Estimated by a model fitted to DFT

## Au (001) on anatase-structured TiO2 (001)
ML-r2SCAN+rVV10 results
remark: this method failed a lab check: a work of adhesion's change between two substrates
separation work: 0.81 J m⁻²